Estimated by a model fitted to DFT

crystal, symmetry, case, theory, remark, ε(-2/-3) above the valence band maximum [eV]
2H-WSe2, P63/mmc, titanium atom occupying a tungsten site next to interstitial fluorine, ML-estimated HSE06, shallow levels aren't counted, 1.14